Properties predicted by machine learning for real and hypothetical materials (not first-principles results).

formula, space group, functional, remark, result
a-SiO2/a-HfO2 (oxide layer: 75% Cs + 25% Dy), -, ML-r2SCAN, a learned potential made the glass; this method failed a lab check; the HfO2 is largely crystalline, threshold voltage shift -1.769 V
AgSn2Bi3, "P4/mmm, tetragonal", ML-r2SCAN+rVV10, -, predicted energy gap 0.00 eV